InPt7P2 [I4/mmm] by ML-r²SCAN -> shear modulus μ 57 GPa
Al4IrLaSi2 [P4/mmm] by ML-r²SCAN -> plasma energy 3.50 eV